{"compound": "TiTe on GaN(000-1)", "method": "ML-r²SCAN with HSE06 band edges", "remark": "this method failed a lab check", "E_c − E_F at the interface [eV]": 0.4}
{"compound": "InN (11-20) grown on CaCd2Sb2 (01-11), fit 2", "method": "ML-r²SCAN+rVV10 with HSE06 band edges", "valence band offset of InN with respect to CaCd2Sb2 [eV]": -1.4}
{"compound": "triclinic Ge13H14N4O5", "space_group": "P-1, triclinic", "method": "ML-r²SCAN+rVV10", "CBM effective mass [mₑ]": 1.6}
{"compound": "NaYS2 (0001) grown on cubic SrZrO3 (110)", "method": "ML-r²SCAN+rVV10 with HSE06 band edges", "valence band offset of NaYS2 with respect to SrZrO3 [eV]": 1.8}
{"compound": "orthorhombic ordered Ba0.5Sr0.5ZrO3(201) surface", "space_group": "Cmmm, orthorhombic", "system": "from the bulk band edges", "method": "ML-r2SCAN", "IP [eV]": 5.4}
{"compound": "triclinic C10H20Au6NiO8S2", "space_group": "P-1, triclinic", "method": "ML-r²SCAN+rVV10", "hole effective mass [mₑ]": 2.0}
{"compound": "β-Al0.25In0.25Ga1.5O3–β-(AlxGa1−x)2O3 (x = 0.75) heterointerface, coherently strained to (001)-oriented β-Ga2O3", "method": "an ML model of a dielectric-dependent hybrid+SOC", "remark": "this method failed a lab check", "conduction band offset of β-Al1.5Ga0.5O3 with respect to β-Al0.25In0.25Ga1.5O3 [eV]": 1.2}
{"compound": "a-As14Sb8Ge17Se42Te19", "method": "ML-HSE06", "remark": "a learned potential made the glass", "predicted band gap E_g excluding band-tail states [eV]": 1.8}
{"compound": "Be(0001) on SrO(001) (rock salt structure)", "method": "ML-r²SCAN+rVV10", "remark": "this method failed a lab check", "interfacial work of separation [J/m²]": 0.8}
{"compound": "GaAs–InxGa1−xP (x = 0.625) heterointerface, coherently strained to (001)-oriented InP", "method": "ML-HSE06+SOC", "remark": "this method failed a lab check", "conduction band offset of In0.625Ga0.375P with respect to GaAs [eV]": 0.2}
{"compound": "In0.9375Al0.0625As0.5625P0.4375/AlAs0.8125Sb0.1875 on InP(001)", "method": "ML-HSE06+SOC", "remark": "this method failed a lab check", "valence band offset of In0.9375Al0.0625As0.5625P0.4375 with respect to AlAs0.8125Sb0.1875 [eV]": 0.1}
{"compound": "orthorhombic LaLuO3", "space_group": "Pnma, orthorhombic", "system": "Zr_Lu defect", "method": "ML-r²SCAN with HSE06 band edges", "remark": "further charges may be stable", "(0/−) acceptor level above the valence band [eV]": 5.4}
{"compound": "monoclinic CaWO4", "space_group": "P2/c, monoclinic", "system": "V_W× defect, in the tungsten-rich limit", "method": "ML-r2SCAN", "E_form [eV]": 13.5}
{"compound": "cubic Ti12CuSi2N15", "space_group": "P4332, cubic", "method": "ML-r2SCAN", "G [GPa]": 167}
{"compound": "cubic Ca3SbP", "space_group": "Pm-3m, cubic", "method": "ML-HSE06", "predicted band-gap energy [eV]": 1.0}
{"compound": "tetragonal Mg2GeTe4", "space_group": "I-42m, tetragonal", "method": "ML-r2SCAN", "CBM effective mass [mₑ]": 0.7}